* KNaTa₂O₆ (R3m), at 300 K: ML-r2SCAN monoisotopic lattice thermal conductivity 4 W m-1 K-1
* corundum-structured In₂O₃(112̄0) covered by TiAl(101): ML-r²SCAN+rVV10 with HSE06 band edges ΦBn -0.7 eV
* a-Ta₄₂Mo₃₁Ir₁₆Hf₁₁ (at.%): ML-r2SCAN (remark: a learned potential made the glass) E_form -0.1 eV per atom
* NiAl(110)/single-layer antimonene: ML-r²SCAN+rVV10 unrelaxed W_sep 1.1 J m-2
* Tl(0001) on ZnTiO3(0001) (ilmenite structure): ML-r²SCAN+rVV10 with HSE06 band edges ΦBn 1.7 eV
* SrPdZn₁₁ (101̄) (C2/m): ML-r²SCAN+rVV10 E_surf 1.2 J m-2
* Sr2YPaO6 (P21/c), (010) surface, from the bulk band edges: ML-HSE06 valence band maximum below the vacuum level 6.7 eV
* YZn₂MoO₆ (P4₂/n): ML-r2SCAN enthalpy of formation -2.3 eV per atom
* Ti2CrCo (P4/mmm): ML-r2SCAN K0 131 GPa
* YPt₂Cu (P6₃/mmc): ML-r2SCAN modulus of elasticity in shear 55 GPa
* SrPt₂Bi₂ (110) (P2₁/m): ML-r2SCAN electron work function 3.7 eV
* amorphous Sn52Si42In6 oxide: ML-r2SCAN (remark: a learned potential made the glass) dielectric constant κ (static) 9
* C₈H₁₈MnN₁₆O₆ (P1̄): ML-r²SCAN and r²SCAN+rVV10 optical dielectric constant 3.0
* bilayer CrAgP₂Te₆: ML-r²SCAN+rVV10 (remark: this method failed a lab check) ideal work of separation 0.29 J m-2
* BaSrHgTeO₆ (101̄7) (R3): ML-r2SCAN E_surf 0.8 J m-2
* LaY₃Te₆ (Ia3̄): ML-PBEsol enthalpy of formation -1.4 eV per atom
* tetragonal MoO₂(001)/tetragonal Mn₂Au(001) stack: ML-r²SCAN+rVV10 (remark: this method failed a lab check) work of separation W_sep 2.6 J m-2
* Zn₂SnSe₄ (101) (I4̄2m): ML-r²SCAN+rVV10 valence band maximum below the vacuum level 6.1 eV
* Lu₂MgPd₂ (100) (P4/mbm): ML-RPBE RPBE adsorption energy of O -2.7 eV
* film of ReTc on amorphous SiO₂: ML-r2SCAN (remark: a learned potential made the glass; this method failed a lab check) EWF 4.1 eV
* amorphous Mo48Ga22Ti21Sr9 oxide: ML-r2SCAN (remark: a learned potential made the glass) dielectric constant κ (static) 13
* PtGeIr₂S₄ (Cc), Mg on the Ge site (Mg_{Ge}): ML-r²SCAN with HSE06 band edges (remark: further charges may be stable) (1+/0) CTL above the VBM 0.2 eV
* film of LaMg on amorphous ZrO₂, with 4.5 interfacial O atoms per nm²: ML-r2SCAN (remark: a learned potential made the glass) rigid work of separation 3.8 J m-2
* Cr₂NiIr₉ (P4/mmm): ML-r2SCAN intrinsic resistivity at 300 K 15 μΩ·cm